Rough figures, taken from calculations and perturbed at random.

Our approximate r2SCAN (Ansatz, on VASP's structure) estimate of the shift of the electron barrier for Si0.5Ge0.5 contacted by amorphous Ti0.50(Si,Ge)0.50 (wide sample 7) with the Si atom at site 1 of plane 2 (first neighbours: 2 Ge, 2 Si) replaced by Ga is about 0.1 eV.
The shift of the electron barrier that approximate r2SCAN (VASP, relaxed) assigns to a-Mo0.33Si0.67/Si (contact sample 3, dopant: Sn_Si, plane 5, site 1, NN: 4 Si) is 0.0 eV.
Approximate r2SCAN (VASP, relaxed) shift of the electron barrier for sample 10 of the contact of amorphous Ti0.50(Si,Ge)0.50 on Si0.5Ge0.5 with Ge replaced by Se at plane 3, site 3 (2 Ge and 2 Si neighbours): about -0.59 eV.
The approximate r2SCAN (VASP, relaxed) data give the shift of the electron barrier for S for Ge in plane 3 (site 6, with 1 Ge and 3 Si as neighbours) at a contact of amorphous Ti0.50(Si,Ge)0.50 on Si0.5Ge0.5, wide sample 1 as about -0.4 eV.
The approximate r2SCAN (Ansatz, on VASP's structure) data give the shift of the electron barrier for In for Si in the film (site 4, with 6 Ti and 2 Si as neighbours) at a contact of amorphous Ti0.50Si0.50 on Si, sample 15 as about -0.1 eV.
The shift of the electron barrier for a substitutional tin impurity at the amorphous-Ti0.50Si0.50-on-Si contact (sample 11, atomic plane 1, Si site 1, first shell of 3 Ti and 3 Si), according to approximate HSE06 (Ansatz, unrelaxed, spin orbit: False), is -0.12 eV.
According to approximate HSE06 + spin-orbit coupling, the shift of the electron barrier for wide sample 3 of the a-Ti0.50(Si,Ge)0.50/Si0.5Ge0.5 contact stack with P in place of Si in the film (site 19, coordination shell of 7 Ti, 1 Ge and 1 Si) equals 0.15 eV.
The entry for Se for Si in plane 2 (site 1, with 1 Ti and 4 Si as neighbours) at a contact of amorphous Ti0.50Si0.50 on Si, sample 3 records the approximate r2SCAN (Ansatz, unrelaxed) shift of the electron barrier as -0.04 eV.
According to approximate HSE06 + spin-orbit coupling, the shift of the electron barrier for indium incorporated on the silicon site surrounded by 3 Ti, 2 Ge and 1 Si (plane 1, site 1) in sample 3 of Si0.5Ge0.5 contacted with amorphous Ti0.62(Si,Ge)0.38 equals about -0.12 eV.
Method: approximate r2SCAN (VASP, relaxed); property: shift of the electron barrier; structure: the B_Si point defect with 6 Ti, 1 Ge and 1 Si neighbours in amorphous Ti0.33(Si,Ge)0.67 at its contact with the Si0.5Ge0.5 substrate (site 6 of sample 2); value: -0.1 eV.
The shift of the electron barrier for a-Pt0.50Si0.50/Si (contact sample 3, dopant: In_Si, plane 4, site 1, NN: 4 Si), according to approximate r2SCAN (VASP, relaxed, spin orbit: False), is 0.1 eV.
With exchange and correlation described by approximate r2SCAN (Ansatz, on VASP's structure), the shift of the electron barrier for a-Co0.50Si0.50/Si (contact sample 1, dopant: P_Si, plane 4, site 2, NN: 4 Si) is -0.50 eV.
If you need the shift of the electron barrier for a-Ti0.50Si0.50/Si (contact sample 26, dopant: As_Si, plane 3, site 4, NN: 4 Si), approximate r2SCAN (Ansatz, unrelaxed, cells: 4) gives about -0.3 eV.
With exchange and correlation described by approximate r2SCAN (VASP, relaxed), the shift of the electron barrier for S for Ge in plane 2 (site 5, with 4 Si as neighbours) at a contact of amorphous Ti0.50(Si,Ge)0.50 on Si0.5Ge0.5, wide sample 1 is about -0.30 eV.
Modelling Sb-doped a-Ti0.33(Si,Ge)0.67/Si0.5Ge0.5 contact sample 4 (dopant on Si site 1, plane 5, coordination: 1 Ge + 3 Si) with approximate r2SCAN (VASP, relaxed, force limit: 0.015, k points: 4, spin orbit: False), one finds that the shift of the electron barrier is about -0.75 eV.
The approximate r2SCAN (Ansatz, unrelaxed, spin orbit: False) prediction for the shift of the electron barrier of the B-doped a-Hf0.50Si0.50/Si contact (sample 4, dopant on Si site 1 in the film, coordination 3 Hf + 3 Si) is 0.21 eV.
With the approximate HSE06 (VASP, unrelaxed, k points: 2) functional, the shift of the electron barrier for Ga substituting for Ge in the film of an amorphous Ti0.50(Si,Ge)0.50 contact on Si0.5Ge0.5 (site 1, 5 Ti and 1 Ge neighbors, sample 13) works out to about -0.1 eV.
The entry for the P-doped a-Co0.50Si0.50/Si contact (sample 1, dopant on Si site 2 in the film, coordination 4 Co + 2 Si) records the approximate r2SCAN (VASP, unrelaxed, k points: 2, spin: False) shift of the electron barrier as 0.10 eV.
